Estimated by a model fitted to DFT

P4$_{2}$/n Zr$_{3}$Si (100)/R$\bar{3}$c Zr$_{3}$O (10$\bar{1}$1) by surrogate r²SCAN+rVV10 → work of separation per unit area 3.72 J m⁻²
monoclinic TaS3(10-2) grown on cubic K2PtCl6(100) by surrogate r²SCAN+rVV10 (remark: this method failed a lab check: work of separation) → work of separation per unit area 0.15 J m⁻²
P$\bar{6}$2m Pt$_{2}$Ge (10$\bar{1}$0)/P2$_{1}$/m TiS$_{3}$ (001) by surrogate r²SCAN+rVV10 (remark: this method failed a lab check: work of separation) → work of separation per unit area 0.81 J m⁻²
Sb(0001) on HfSi2(111) (C49 structure) by surrogate r²SCAN+rVV10 (remark: this method has passed no lab check, and failed one on pairs that react) → interface separation energy 0.8 J m⁻²
Im$\bar{3}$m Ta (110)/I$\bar{4}$2d ZnSiAs$_{2}$ (110) by surrogate r²SCAN+rVV10 (remark: this method failed a lab check: work of separation) → work of separation per unit area 2.85 J m⁻²
cubic Tl2PtCl6(111) grown on tetragonal YPO4(100) by surrogate r²SCAN+rVV10 → work of separation per unit area 0.55 J m⁻²
I4/mmm TaNi$_{2}$ (112)/P4$_{2}$/mnm CoGa$_{3}$ (100) by surrogate r²SCAN+rVV10 → work of separation per unit area 3.94 J m⁻²
P6$_{3}$/mmc NbSe$_{2}$ (0001)/P4$_{2}$/mnm RuO$_{2}$ (100) by surrogate r²SCAN+rVV10 → work of separation per unit area 0.43 J m⁻²
Fm$\bar{3}$m LuS (100)/P4$_{2}$/mnm IrO$_{2}$ (100) by surrogate r²SCAN+rVV10 → work of separation per unit area 3.9 J m⁻²
P6$_{3}$/mmc Cd (10$\bar{1}$1)/I4/m Ti$_{5}$Te$_{4}$ (110) by surrogate r²SCAN+rVV10 → work of separation per unit area 0.82 J m⁻²
Pbam Pb$_{3}$O$_{4}$ (110)/P6$_{3}$mc CdBr$_{2}$ (0001) [4H polytype] by surrogate r²SCAN+rVV10 → work of separation per unit area 0.22 J m⁻²
Pbcn Mo$_{2}$C (101)/F$\bar{4}$3m ZnTe (110) by surrogate r²SCAN+rVV10 (remark: this method failed a lab check: work of separation) → work of separation per unit area 1.86 J m⁻²
P4/mmm CoPt (100)/Pnnm PtGe$_{2}$ (101) by surrogate r²SCAN+rVV10 → work of separation per unit area 3.02 J m⁻²
F-43m ScNiSb(110) on R-3m KPrO2(10-14) by surrogate r²SCAN+rVV10 → work of separation per unit area 0.77 J m⁻²
I4/mcm Co$_{2}$B (110)/Fm$\bar{3}$m NdSe (100) by surrogate r²SCAN+rVV10 → work of separation per unit area 2.58 J m⁻²
P$\bar{3}$m1 Mg$_{3}$Sb$_{2}$ (0001)/P$\bar{3}$m1 CaZn$_{2}$P$_{2}$ (10$\bar{1}$1) by surrogate r²SCAN+rVV10 → work of separation per unit area 0.87 J m⁻²
I4$_{1}$md TaP (101)/Pnna GeAsSe (001) by surrogate r²SCAN+rVV10 (remark: this method failed a lab check: work of separation) → work of separation per unit area 1.18 J m⁻²
Fm$\bar{3}$m Au (100)/P$\bar{4}$m2 InGaSb$_{2}$ (001) [zincblende (100)] by surrogate r²SCAN+rVV10 (remark: this method failed a lab check: work of separation) → work of separation per unit area 1.45 J m⁻²
Pm$\bar{3}$m TbHg (110)/P2/c Lu$_{2}$WO$_{6}$ (100) by surrogate r²SCAN+rVV10 (remark: this method failed a lab check: work of separation) → work of separation per unit area 1.96 J m⁻²
Im-3m Na(100) on Fm-3m TiN(100) by surrogate r²SCAN+rVV10 → work of separation per unit area 0.57 J m⁻²
Pna2$_{1}$ ZnSiN$_{2}$ (010)/P$\bar{4}$2$_{1}$m AgYTe$_{2}$ (001) by surrogate r²SCAN+rVV10 → work of separation per unit area 1 J m⁻²
Fm$\bar{3}$m PtSn$_{2}$ (110)/R$\bar{3}$c Ni$_{3}$C (10$\bar{1}$4) by surrogate r²SCAN+rVV10 → work of separation per unit area 3.31 J m⁻²
I4/mmm In (101)/Fm$\bar{3}$m PtSn$_{2}$ (111) by surrogate r²SCAN+rVV10 → work of separation per unit area 1.04 J m⁻²
P6/mmm YCu$_{5}$ (10$\bar{1}$0)/P4/nmm Ba$_{2}$OTe (001) by surrogate r²SCAN+rVV10 (remark: this method failed a lab check: work of separation) → work of separation per unit area 0.88 J m⁻²